Machine-learning estimates, not calculations

Crystal	Symmetry	Case	Functional	Remark	Result
beta-Ga2O3	C2/m	W at a site normally held by Ga and a single Cl atom replacing O on neighbouring sites	ML-estimated HSE06	shallow levels aren't counted	depth of the +2/+1 level below the CBM 1.23 eV
hafnon, HfSiO4	-	C(i) with charge 0	ML-HSE06	-	rate-limiting migration barrier 1.74 eV
BAs	-	diffusing Nb interstitials carrying total charge -1, zinc-blende	ML-predicted r2SCAN	-	energy barrier for diffusion (excluding formation) 2.59 eV
zinc-blende SiGe	F-43m	As on Ge's site next to Be on Ge's site, an ordered alloy	ML-estimated HSE06	-	complex binding energy, As_Ge(+1) + Be_Ge(-2) → As_Ge–Be_Ge(-1) 0.59 eV
InGaZnO4	P2/m	diffusing Co interstitials [+1], ordered crystalline	ML-r2SCAN	-	migration barrier 0.57 eV
4H-SiC	-	first-neighbour pair formed by the Pt_Si substitutional defect and an interstitial N atom	surrogate HSE06	shallow levels aren't counted	transition level for 0/-1 relative to the VBM 1.49 eV
zinc-blende InP	-	Al_In-P_i pair	estimated HSE06	shallow levels aren't counted	+1/0 level, VBM-referenced 0.98 eV
germanium	-	Nb_Ge-O_i pair	ML-predicted HSE06	-	binding energy (attraction positive) for Nb_Ge(+1) + O_i(0) → Nb_Ge–O_i(+1) 0.52 eV
monoclinic HfO2	P21/c	nearest-neighbor pair of Sc at a Hf site and B replacing a Hf atom	ML-predicted HSE06	-	neutral binding energy 1.1 eV
wurtzite GaN	-	Be at an interstitial site immediately neighbouring a vacant Ga site	ML-estimated HSE06	shallow levels aren't counted	(+1/0) level measured from the valence band maximum 0.61 eV
zinc-blende GaP	-	K_Ga–V_Ga complex with charge -5	surrogate r2SCAN	-	activation energy for migration 2.29 eV
rutile GeO2	P42/mnm	Zr-on-Ge substitution with the Ga_Ge substitutional defect as its nearest neighbour	ML-predicted HSE06	-	binding energy (positive if they attract) (Ga_Ge(-1) + Zr_Ge(0) → Ga_Ge–Zr_Ge(-1)) 0.04 eV
zinc-blende GaAs	-	nearest-neighbor pair of substitutional tellurium on the arsenic sublattice and strontium at a gallium site	ML-predicted HSE06	-	binding energy with the Fermi level at the conduction band's bottom 0.43 eV
rutile SnO2	-	N occupying one O site next to Li occupying one Sn site	ML-HSE06	shallow levels aren't counted	transition level below conduction band (+2/0) 1.02 eV
rhombohedral LaAlO3	-	Li_i defect with Mo occupying one La site as its nearest neighbour	ML-HSE06	shallow levels aren't counted	(+2/+1) level measured from the valence band maximum 3.29 eV
w-AlN	-	Mn on the Al site beside Mn on the Al site	ML-predicted HSE06	-	fixed-charge binding energy (q = -1) 0.44 eV
YF3	-	interstitial Co, q = +1, orthorhombic	ML-r2SCAN	-	energy barrier for diffusion (excluding formation) 1.36 eV
CaF2	Fm-3m	N migration by the vacancy mechanism, fluorite-type, on F's site, paired with a vacancy of F, charge +1	ML-predicted r2SCAN	-	hopping barrier for long-range diffusion 1.22 eV
rutile TiO2	-	substitutional C on the O site in the first coordination shell of a single Ti vacancy	estimated HSE06	-	binding energy, neutral complex from neutral partners 8.74 eV
h-BN	P63/mmc	Na_B-Sc_B complex	ML-estimated HSE06	shallow levels aren't counted	ε(-1/-2) measured down from the conduction band edge 2.53 eV
HfZrO4	Pc	As_O-Ba_Zr complex, an ordered alloy	ML-estimated HSE06	-	stabilization energy of the pair in As_O(+3) + Ba_Zr(-2) → As_O–Ba_Zr(+1) 2.03 eV
α-quartz SiO2	-	1NN complex of the Si monovacancy with an extra H atom between lattice sites	surrogate HSE06	shallow levels aren't counted	+1/0 level, VBM-referenced 2.2 eV
zinc-blende GaSb	-	interstitially diffusing Be in charge state +2	ML-estimated HSE06	-	migration enthalpy 0.53 eV
monoclinic ZrO2	P21/c	vacancy on the Zr sublattice with Al at a site normally held by Zr as its nearest neighbour	ML-HSE06	-	binding energy (attraction positive) for Al_Zr(0) + v_Zr(0) → Al_Zr–v_Zr(0) 1.09 eV